Machine-learning estimates, not calculations

Pnma NiSi(111) on I4/mmm CsAuCl3(112) was studied in estimated r2SCAN+rVV10 (remark: this method failed a lab check: work of separation), where its work of separation equals 1.7 J m⁻².
Within estimated r2SCAN+rVV10, R3̄m Bi(011̄2) on top of P6₃/mcm Hf₅Ge₃(101̄0) is found to have a work of separation of 2.3 J m⁻².
Within estimated r2SCAN+rVV10, I4/mmm Na3PaF8(110) on I-42m Cu2HgGeS4(110) is found to have a work of separation of 0.6 J m⁻².
P4/nmm ZrSiSe(001) on top of I4/mcm Hf₂Si(101) was studied in estimated r2SCAN+rVV10, where its work of separation equals 1.5 J m⁻².
Within estimated r2SCAN+rVV10, Fm3̄m SrCl₂(111) on top of R3̄m KLaTe₂(0001) is found to have a work of separation of 0.2 J m⁻².
Within estimated r2SCAN+rVV10, R3̄m PdCoO₂(011̄2) on top of P4/mbm Mo₃B₂(201) is found to have a work of separation of 3.2 J m⁻².
Within estimated r2SCAN+rVV10, Tl(0001) on Ta2O5(100) (B-type pentoxide structure) (remark: this method failed a lab check: a work of adhesion's change between two substrates) is found to have a work of separation of 0.5 J m⁻².
Within estimated r2SCAN+rVV10, Pmmn RuB₂(100) on top of Pm3̄m TbMg(111) is found to have a work of separation of 3.3 J m⁻².
Fm3̄m Al(110) on top of I4̄2d CuGaSe₂(110) was studied in estimated r2SCAN+rVV10 (remark: this method failed a lab check: work of separation), where its work of separation equals 1 J m⁻².
Pm3̄m SrHg(110) on top of Im3̄m Cr(100) was studied in estimated r2SCAN+rVV10, where its work of separation equals 1.6 J m⁻².
Within estimated r2SCAN+rVV10, Pm3̄m YPd₃(100) on top of P4̄2₁m BaS₃(100) (remark: this method failed a lab check: work of separation) is found to have a work of separation of 2.6 J m⁻².
Within estimated r2SCAN+rVV10, P6/mmm La₁₀Si₈O₃(101̄0) on top of P6₃/mmc ZrNi₃(0001) is found to have a work of separation of 2.8 J m⁻².